A strontium-site vacancy in orthorhombic Ac<sub>10</sub>CaSrSb<sub>9</sub>F<sub>7</sub> (space group #26) (in the growth that favours it most) was studied in ML-r2SCAN with HSE06 band edges (remark: further charges may be stable), where its E<sub>form</sub> (E<sub>F</sub> at midgap) equals 1.33 eV.
Strontium replacing yttrium in cubic ScY<sub>3</sub>O<sub>6</sub> (space group #206) (in the growth that favours it most) was studied in ML-r2SCAN with HSE06 band edges (remark: further charges may be stable), where its E<sub>form</sub> (E<sub>F</sub> at midgap) equals 0.24 eV.
Within an ML model of the study of a defect (r2SCAN+rVV10, against HSE06's band edges), Yb on Bi's site in Bi4As2Se3 (space group P-3m1) (remark: further charges may be stable) is found to have a defect formation energy at mid-gap under the most favorable growth conditions of 0.70 eV.
Within ML-r2SCAN with HSE06 band edges, nickel replacing copper in orthorhombic Hg<sub>3</sub>CuGaBeSe<sub>6</sub> (space group #34) (in the growth that favours it most) (remark: further charges may be stable) is found to have an E<sub>form</sub> (E<sub>F</sub> at midgap) of 0.30 eV.
Gd on In's site in La2ScInO6 (space group P21/c) (in the growth that favours it most) was studied in ML-r2SCAN with HSE06 band edges (remark: further charges may be stable), where its E<sub>form</sub> (E<sub>F</sub> at midgap) equals 0.08 eV.
Within ML-r2SCAN+rVV10 with HSE06 band edges, gallium replacing germanium in orthorhombic germanium diselenide (space group #43) (in the growth that favours it most) (remark: further charges may be stable) is found to have an E<sub>form</sub> (E<sub>F</sub> at midgap) of 0.30 eV.
Within ML-r2SCAN+rVV10 with HSE06 band edges, fluorine replacing selenium in cubic BeCd<sub>3</sub>Se<sub>4</sub> (space group #215) (in the growth that favours it most) (remark: further charges may be stable) is found to have an E<sub>form</sub> (E<sub>F</sub> at midgap) of 1.66 eV.
Fluorine replacing sulfur in tetragonal strontium trisulfide (space group #113) (in the growth that favours it most) was studied in ML-r2SCAN with HSE06 band edges (remark: further charges may be stable), where its E<sub>form</sub> (E<sub>F</sub> at midgap) equals 1.16 eV.